These calculated values have been blurred a little, so none is exact

According to approximate DFT-HSE06, As-site Si complexed with As-site Se in GaAs has an E_b for (Se(As)-Si(As))^0 from Se(As)^+ + Si(As)^- (energy cost of separating the pair) of 0.41 eV. According to approximate DFT-HSE06, O-site S complexed with Si-site Hf in low quartz (SiO2) has an E_b for (Hf(Si)-S(O))^0 from Hf(Si)^0 + S(O)^0 (energy cost of separating the pair) of -0.22 eV. At the approximate DFT-HSE06 level, a missing N atom complexed with an O antisite on the N site in sinoite (Si2N2O) (remark: v_N(0) can rearrange into a lower defect; v_N can rearrange into a lower defect) shows an E_b for E_F at midgap (energy cost of separating the pair) of 1.69 eV. According to approximate DFT-HSE06, N-site S complexed with Ga-site Al in GaN has an E_b for neutral defects (energy cost of separating the pair) of -0.23 eV. According to approximate DFT-HSE06, a missing In atom complexed with In-site Si in InP (remark: Si_In–v_In can rearrange into a lower defect; v_In can rearrange into a lower defect) has an E_b for (Si(In)-V(In))^0 from Si(In)^+ + V(In)^- (energy cost of separating the pair) of 0.93 eV. At the approximate DFT-HSE06 level, Al-site Ti complexed with Al-site Hf in AlN shows an E_b for E_F at the CBM (energy cost of separating the pair) of 0.72 eV. According to approximate DFT-HSE06, a native O interstitial complexed with Zr-site Ta in baddeleyite (ZrO2) has an E_b for neutral defects (energy cost of separating the pair) of 1.97 eV. At the approximate DFT-HSE06 level, Al-site La complexed with Al-site Ge in alpha-Al2O3 shows an E_b for (Ge(Al)-La(Al))^3+ from Ge(Al)^+ + La(Al)^2+ (energy cost of separating the pair) of -0.38 eV. At the approximate DFT-HSE06 level, O-site F complexed with O-site F in quartz-type GeO2 shows an E_b for (F(O)-F(O))^2+ from F(O)^+ + F(O)^+ (energy cost of separating the pair) of -0.53 eV. At the approximate DFT-HSE06 level, S on O's site next to a vacancy of O in wurtzite ZnO (P63mc) shows an E_b for neutral defects (energy cost of separating the pair) of -0.2 eV. At the approximate DFT-HSE06 level, an O interstitial defect complexed with N at a substitutional site in Ge shows an E_b for (N(Ge)-O(i))^+ from N(Ge)^+ + O(i)^0 (energy cost of separating the pair) of 1.19 eV. According to approximate DFT-HSE06, Ge on Si's site next to a vacancy of Si in 4H-SiC (P63mc) (remark: Ge_Si–v_Si(0) can rearrange into a lower defect; Ge_Si–v_Si can rearrange into a lower defect; v_Si can rearrange into a lower defect) has an E_b for neutral defects (energy cost of separating the pair) of 0.06 eV.